ML-r2SCAN+rVV10 gives Fm-3m TbN(100) with a Fm-3m ErSb(100) overlayer, lattice match 2 a closest atomic contact across the interface of 2.3 angstrom.

ML-r2SCAN+rVV10 predicts that P63/mmc Y(10-11) with a Fm-3m NdSb(100) overlayer, lattice match 4 has a closest atomic contact across the interface of 3.1 angstrom.

ML-r2SCAN+rVV10 gives Pnma LaYO3(100) with an Im-3m Fe(110) overlayer a closest atomic contact across the interface of 2.0 angstrom.

ML-r2SCAN+rVV10 gives Fm-3m Ag(111) on P63/mmc InGaO3(11-20) a closest atomic contact across the interface of 2.4 angstrom.